Approximate values from a learned model for possibly hypothetical materials (not first-principles results):

B₂Ba₃O₂₄Pd₃Sc₂Se₆ (space group Pmm2, #25) by ML-r²SCAN (remark: without LO-TO splitting) -> maximum zone-center phonon frequency (no LO-TO splitting) 1154 cm^-1
amorphous SnO2 on monolayer MoSe2 by ML-r2SCAN with hybrid band edges (remark: a learned potential made the glass; this method failed a lab check) -> conduction band offset (CBO, barrier for electrons) -1.8 eV
non-crystalline Ga₁₈Si₁₀Te₇₂ (at.%) by ML-r2SCAN+rVV10 (remark: a learned potential made the glass) -> formation energy -0.1 eV per atom
NbSeO5 (space group P1) by ML-HSE -> electronic part of the relative permittivity (ε_el) 3.8
HfK₂S₃ (space group P2₁/m, #11), (100)-oriented surface, from the bulk band edges by ML-HSE -> VBM depth below vacuum 3.4 eV
amorphous Ti85Ga15 oxide by ML-r2SCAN+rVV10 (remark: a learned potential made the glass) -> Young's modulus 122 GPa
AuTa₂W (space group Fm3̄m, #225) by ML-r²SCAN -> formation energy 0.0 eV per atom
RbO(011)/cubic CdSe(110) junction by ML-r2SCAN+rVV10 (remark: this method failed a lab check) -> W_sep 0.3 J m⁻²
LiRhSbS3 (space group P212121), Sb vacancy, in the growth that favours it most by ML-r2SCAN with HSE06 band edges (remark: further charges may be stable) -> formation energy with the Fermi level at midgap 1.8 eV
CeEu₂Ni₂Y (space group Im3̄, #204) by ML-r²SCAN -> incompressibility 39 GPa
Al(111)/In₂O₃(100) junction by ML-r2SCAN+rVV10 (remark: this method failed a lab check) -> W_sep 2.1 J m⁻²
Y2Pd4Al5 (space group Fmmm), (001) surface by ML-RPBE -> E_ad of H using RPBE -0.5 eV
Y2WO6 (space group Pbcn), neutral O vacancy, O-rich by ML-r2SCAN+U -> E_f 5.8 eV
AgNa (space group Fm3̄m, #225), (100)-oriented surface by ML-r²SCAN -> WF 2.8 eV
ErO₁₃P₃RuSb (space group Fdd2, #43) by ML-HSEsol -> formation energy -2.2 eV per atom
Ge₃MoS₄Se₂ (space group P1, #1) by ML-r²SCAN -> ion-clamped dielectric constant (r²SCAN) 9